Machine-learning estimates, not calculations

According to ML-estimated HSE06, Li on In's site next to Mg on In's site in zinc-blende InP (F-43m) has a binding energy for p-type limit, EF = Ev (positive if bound) of 0.36 eV.
At the ML-predicted HSE06 level, C on O's site next to W on Zr's site in HfZrO4 (Pc) (an ordered alloy) (remark: shallow levels aren't counted) shows an E(6+/8+) - E_VBM of 1.87 eV.